A fitted model's guesses for known or invented materials (not calculations).

[ML-r²SCAN] SrSe2 in Pa-3: high-frequency relative permittivity = 4.81
[ML-HSE06] Mg2AuScO6 in Fm-3m: high-frequency relative permittivity = 5.09
[ML-r²SCAN+U and HSE06] CaMnF6 in R-3: high-frequency relative permittivity = 2.26
[ML-r²SCANh] Zr2Ni2GaSb in R32: high-frequency relative permittivity = 19.4
[ML-r²SCAN] Li2Ga3AsO8 in R-3m: electronic contribution to the dielectric constant from r2SCAN = 3.49
[ML-HSE06] Y3CeSe6 in Cmc21: high-frequency relative permittivity = 6.29
[ML-HSE06] Ca3NCl3 in P21/m: high-frequency relative permittivity = 3.40
[ML-r²SCAN] HfZr3Si2N8 in C2: electronic contribution to the dielectric constant from r2SCAN = 7.82